Learned estimates of DFT results for possibly hypothetical materials (not calculations):

ordered Gd2Se2.25S0.75 in Pmn21
functional: ML-r2SCAN
cohesive energy: 5.39 eV/atom

(10-1)-oriented EuIn4PbO8 surface in P-1, from the bulk band edges
functional: ML-r2SCAN
electron affinity: 3.86 eV